ML-r2SCAN gives FeGa2 in P4/mmm a B0 of 103 GPa. ML-HSE06 gives amorphous Sb20Te6Se74 (remark: a learned potential made the glass) a predicted E_gap (excl. tail states) of 1.44 eV. ML-r2SCAN gives Y6RuSn2 in P-62m a predicted energy band gap of 0.00 eV. ML-r²SCAN+rVV10 with HSE06 band edges gives monoclinic LuTaO4(010) contacted by tetragonal Ni2B(101) (remark: this method failed a lab check) an electron Schottky barrier of 1.10 eV. ML-r2SCAN gives Fe1 Hf2 Pt1 Sb2 in C2/c (remark: without LO-TO splitting) a highest Γ-point phonon frequency of 261 cm-1. ML-r²SCAN+rVV10 predicts that C19H18N2 in P-1 has a hole effective mass of 8.0 m_e. ML-r2SCAN predicts that melt-quenched amorphous Si0.84Mg0.1Ti0.06O0.97N0.62 (remark: a learned potential made the glass) has an energy of formation of -2.12 eV/atom. ML-HSE06 gives Fe8 Ge8 La8 Ni1 Ru7 in F-43m a predicted energy band gap of 0.00 eV. ML-r²SCAN with HSE06's shift gives amorphous Ni73Al27 oxynitride with 25% N (remark: a learned potential made the glass; this method failed a lab check) a predicted band gap energy by the Tauc method of 3.37 eV. ML-r2SCAN gives the LaRu2/InAlAs2(001) interface a specific interface energy γi of -1.32 J m⁻². ML-HSE06+SOC gives In0.9375Al0.0625As0.6875Sb0.3125/In0.4375Al0.5625P0.1875Sb0.8125 on MgS0.9375Te0.0625(001) (remark: this method failed a lab check) a valence-band edge of the first layer above that of the second layer of -0.07 eV. ML-DD-RSH-CAM predicts that a Li dopant on a Ca site in Ca2 O4 Ti1 in Pnma (remark: further charges may be stable) has an acceptor level (0/−1) above Ev of 2.43 eV. ML-r²SCAN+rVV10 gives C14H12N4O5 in P-1 a me* of 7.9 m_e. ML-r²SCAN+D3 gives amorphous In24S62Te14 (remark: a learned potential made the glass) a predicted E_gap (excl. tail states) of 1.36 eV. ML-HSE06+SOC predicts that Al0.1875Ga0.8125As/In0.1875Al0.375Ga0.4375As on In0.625Al0.375As(001) (remark: this method failed a lab check) has a valence-band edge of the first layer above that of the second layer of 0.16 eV. ML-r2SCAN predicts that B2 Ga1 Zn1 in Fm-3m has a modulus of rigidity of 39.0 GPa. ML-r²SCAN+rVV10 gives amorphous Si58Y21Ca21 oxynitride with 59% N (remark: a learned potential made the glass) a modulus of elasticity of 129 GPa. ML-r²SCAN+rVV10 predicts that melt-quenched amorphous Se54Si34Al12 (remark: a learned potential made the glass) has a mass density (ρ) of 3.35 g/cm³. ML-r2SCAN predicts that an Ag4 La3 Zn4(0 0 1) slab in Immm has a work function Φ of 3.37 eV. ML-HSE06 gives a F dopant on a Te site in Sb2 Se2 Te1 in R3m (remark: further charges may be stable) a donor level (+1/0) above Ev of 0.65 eV. ML-r²SCAN with hybrid band edges predicts that amorphous Sc1O0.91N0.39 on SiGe3 (remark: a learned potential made the glass; this method failed a lab check) has a conduction band discontinuity (insulator minus the semiconductor) of 1.66 eV. ML-HSE06 gives an As dopant on an O site in Mg1 O6 P2 in C2/c (remark: further charges may be stable) an acceptor level (0/−1) above Ev of 4.14 eV. ML-r²SCAN+rVV10 predicts that the (010) surface of Ag2GeTe3 in Cc has a surface energy σ of 0.39 J m⁻². ML-r2SCAN predicts that BeAlBO4 in Cmcm has a static k value of 8.6. ML-r2SCAN gives Mo10 Pb1 Re2 S10 Te6 Th1 in P-1 (temperature: 300) a r2SCAN-BTE orientationally averaged lattice thermal conductivity at 300 K in the isotopically pure limit of 0.98 W/mK. ML-r2SCAN predicts that La2 Mg1 Pt2 in P4/mbm (remark: without LO-TO splitting) has a highest Γ-point phonon frequency of 184 cm-1. ML-r2SCAN gives O10 Sc2 Si7 V1 in Pm a modulus of rigidity of 48.5 GPa. ML-r²SCAN+U and HSE06 predicts that Co5 F12 Sr1 in P6/m has an electronic dielectric constant of 2.38. ML-r²SCAN with HSE06 band edges gives ErAu2 on 3C-SiC(001) (remark: this method failed a lab check; 4f levels left out) an electron Schottky barrier of 0.48 eV. ML-r2SCAN gives Nb2 O11 P2 Sr1 in C2/c an electronic dielectric constant of 3.66. ML-r2SCAN predicts that Mn1 O12 W6 in R-3 (temp. 300 K) has a lattice thermal conductivity κ_pure of isotopically pure material of 7.3 W/mK. ML-r²SCAN+rVV10 predicts that Cs1 I6 Pb1 Sc1 in P312 has a formation energy of -1.25 eV/atom.